Surrogate-model predictions

1. Ir$_2$Si(001)/GeAsSe(001): ML-predicted r2SCAN+rVV10 (remark: this method failed a lab check: work of separation) work of separation 1.02 J/m²
2. Mo$_2$GaC(0001)/InF$_3$(10$\bar{1}$4): ML-predicted r2SCAN+rVV10 (remark: this method failed a lab check: work of separation) work of separation 2.19 J/m²
3. CoSi$_2$(110)/LaGaO$_3$(001): ML-predicted r2SCAN+rVV10 (remark: this method failed a lab check: work of separation) work of separation 1.83 J/m²
4. TiN(100)/NbB(111): ML-predicted r2SCAN+rVV10 work of separation 2.33 J/m²